Learned estimates of DFT results for possibly hypothetical materials (not simulated directly).

## GeNiS3Sn (P21/m, no. 11)
ML-r2SCAN+rVV10 results
hole effective mass m_h*: 0.71 m_e

## Sr2GeTe2Se2 (P21/m), As on Se's site
ML-r2SCAN+rVV10 with HSE06 band edges results
remark: further charges may be stable
ε(0/-) − E_v: 0.38 eV

## Ga2BeBa (Fm-3m), (331) surface
an ML model of the study of adsorption in HSE06 (starting from r2SCAN's structures) results
HSE06 adsorption energy of HCOO: -2.66 eV

## N6Ta3Zr (P21/m, no. 11)
ML-HSE06 hybrid DFT results
predicted VBM–CBM gap: 0.00 eV

## Ti3Cu4 contact to InAlAs2(110)
ML-r2SCAN with HSE06 band edges results
remark: this method failed a lab check
n-type barrier height: 0.36 eV

## D8m Cr5Si3 (001) surface
ML-r2SCAN meta-GGA results
electron work function: 4.19 eV

## amorphous Si0.8Na0.13P0.05Ba0.02Ox
ML-r2SCAN+rVV10 results
remark: a learned potential made the glass
Young's modulus: 58 GPa

## K3O8PdSc3 (R-3m, no. 166)
ML-r2SCAN meta-GGA results
electron effective mass: 1.22 m_e

## C2Ir3TaTc2Ti (C2, no. 5)
ML-r2SCAN meta-GGA results
B_0: 318 GPa

## amorphous SiO2/HfO2 with an oxide layer of 50% Sc and 50% P
ML-r2SCAN meta-GGA results
remark: a learned potential made the glass; this method failed a lab check; the HfO2 is largely crystalline
V_th shift: -0.272 V

## NbVSn4 (I4/mcm)
ML-r2SCAN meta-GGA results
predicted VBM–CBM gap: 0.00 eV

## Au31CuS16 (R-3m, no. 166)
ML-r2SCAN meta-GGA results
ε(0): 8.5

## NiPtScZn (F-43m, no. 216)
ML-r2SCAN meta-GGA results
predicted VBM–CBM gap: 0.00 eV

## Os3Ca electrode on amorphous SiO2
ML-r2SCAN meta-GGA results
remark: a learned potential made the glass
unrelaxed work of separation: 1.81 J/m2

## GaIn3Se6 (11-23) surface (R3m, no. 160)
ML-r2SCAN+rVV10 results
γ_surf: 0.39 J/m2

## HgH18C18N4O6 (Amm2)
ML-r2SCAN+rVV10 results
predicted VBM–CBM gap: 2.52 eV